Estimated by a model fitted to DFT

[estimated r2SCAN+rVV10] Pm-3m ScAl3(111) on Pm-3m LiTl(111): work of separation = 1.4 J/m²
[estimated r2SCAN+rVV10] Ga(111) deposited on MnAs(101̄0): work of separation = 1.37 J/m²
[estimated r2SCAN+rVV10] Fm-3m Al(100) on P42/mnm ZnF2(101) (remark: this method failed a lab check: work of separation): work of separation = 1.12 J/m²
[estimated r2SCAN+rVV10] P42/mnm RuO2(101) on Pm-3m TiRe(100): work of separation = 4.41 J/m²
[estimated r2SCAN+rVV10] TiC(100) deposited on Cu₃TaS₄(100) (remark: this method failed a lab check: work of separation): work of separation = 0.81 J/m²
[estimated r2SCAN+rVV10] TiC(100) deposited on YScO₃(100) (remark: this method failed a lab check: work of separation): work of separation = 1.78 J/m²
[estimated r2SCAN+rVV10] AcH₂(110) deposited on BiOI(001) (remark: this method failed a lab check: work of separation): work of separation = 0.77 J/m²
[estimated r2SCAN+rVV10] Mo₅Si₃(100) deposited on YCo₅(101̄0): work of separation = 4.42 J/m²
[estimated r2SCAN+rVV10] Ba₂Nb₅O₉(001) deposited on Al(110): work of separation = 1.14 J/m²
[estimated r2SCAN+rVV10] YSe(100) deposited on PrN(100) (remark: this method failed a lab check: work of separation): work of separation = 0.75 J/m²
[estimated r2SCAN+rVV10] C2/c GdNbO4(110) on P212121 BeO2H2(001): work of separation = 1.05 J/m²
[estimated r2SCAN+rVV10] P-6m2 TaN(10-10) on Pnma Ca2Ge(001) (remark: this method failed a lab check: work of separation): work of separation = 1.37 J/m²
[estimated r2SCAN+rVV10] hexagonal Co(101̄0) deposited on SrPd₅(101̄0): work of separation = 3.03 J/m²
[estimated r2SCAN+rVV10] Pa-3 ZnSe2(110) on Fm-3m Na2Te(110): work of separation = 0.61 J/m²
[estimated r2SCAN+rVV10] R-3c LaCuO3(10-14) on Ia-3 Pr2O3(110) (remark: this method failed a lab check: work of separation): work of separation = 2.58 J/m²
[estimated r2SCAN+rVV10] Pd(110) deposited on fcc Co(111): work of separation = 3.48 J/m²
[estimated r2SCAN+rVV10] Pnma Ni2Si(001) on Cmcm TiSi2(021): work of separation = 3.61 J/m²
[estimated r2SCAN+rVV10] P6222 TaGe2(10-10) on P63/mmc Zn(0001): work of separation = 2.11 J/m²
[estimated r2SCAN+rVV10] TbHg(111) deposited on CaI₂(0001) (remark: this method failed a lab check: work of separation): work of separation = 0.47 J/m²
[estimated r2SCAN+rVV10] NiGe(011) deposited on BeO(101̄0) (remark: this method failed a lab check: work of separation): work of separation = 0.56 J/m²
[estimated r2SCAN+rVV10] P63/mmc Be(10-11) on P4/nmm NdOCl(001) (remark: this method failed a lab check: work of separation): work of separation = 0.31 J/m²
[estimated r2SCAN+rVV10] PdGe(101) deposited on FePt(101): work of separation = 3.23 J/m²
[estimated r2SCAN+rVV10] Pm-3m LuMg(110) on Fm-3m Xe(111) (remark: this method failed a lab check: work of separation): work of separation = 0.19 J/m²
[estimated r2SCAN+rVV10] LaNi₂(110) deposited on Pt(111): work of separation = 4.11 J/m²